Formula	Symmetry	Method	Bulk modulus B0 [GPa]
LaPdAuIn intermetallic	R3m, #160	ML-DFT-r2SCAN	82
Sn2Ru3Pt4Au3O18	Cmmm, #65	ML-DFT-r2SCAN	212
LiSnHg6Ge10	Cmcm	ML-r2SCAN+rVV10	48.7
La3Pd7B2	C2/m	ML-DFT-r2SCAN	116